Surrogate-model predictions

compound	case	theory	result
4H-SiC	vacancy-assisted diffusion of substitutional Ba on Si sites, q=+2	surrogate r²SCAN	migration barrier 5.15 eV
monoclinic HfO₂	I dopant on an O site adjacent to a Ta dopant on a Hf site	estimated HSE	E_bind for I_O[+] + Ta_Hf[-] -> (I_O-Ta_Hf)[0] (> 0 is attractive) 1.12 eV